ML-r2SCAN predicts that Mg3AlPS3 in #38 (temperature: 300) has an average LTC at room temperature excluding isotope scattering, from r2SCAN Boltzmann transport calculations of 16.8 W/mK.